A fitted model's guesses for materials that may not exist.

hexagonal KCoP₃O₉ (space group P6̄c2, no. 188) / ML-HSE06 / electronic permittivity: 2.42
AuMo/amorphous Al₂O₃ stack / ML-r2SCAN (remark: a learned potential made the glass) / unrelaxed work of separation: 0.87 J/m²
amorphous Ni37Ge35B16Ca12 oxide / ML-r2SCAN with HSE06's shift (remark: a learned potential made the glass; this method failed a lab check) / estimated Tauc gap: 4.49 eV
rhombohedral Sr₉Y₁₂Ni₇Rh₂ (space group R3m, no. 160) / ML-r2SCAN / plasma frequency: 1.62 eV
orthorhombic Sc₂Pd₅Ge₃ (space group Cmc2₁, no. 36) / ML-r2SCAN / estimated band gap: 0.00 eV
Au (100)/ML PbI₂ / ML-r2SCAN+rVV10 / unrelaxed work of separation: 0.44 J/m²
hexagonal BaNbS₃ (101̄0) surface (space group P6₃/mmc, no. 194) / ML-r2SCAN / surface energy: 0.28 J/m²
CrGe4O7 (space group Pmn21), Sb on Cr's site, in the growth that favours it most / ML-r2SCAN with HSE06 band edges (remark: further charges may be stable) / formation energy with Fermi level in mid gap: 1.51 eV